ML estimates for possibly hypothetical materials:

FePS (P21/c) by ML-r2SCAN meta-GGA (remark: without LO-TO splitting) -> highest-frequency Γ mode without LO–TO splitting 499 1/cm
Dy<sub>2</sub>NiSnRu (Cm) by ML-r2SCAN meta-GGA (remark: without LO-TO splitting) -> highest-frequency Γ mode without LO–TO splitting 213 1/cm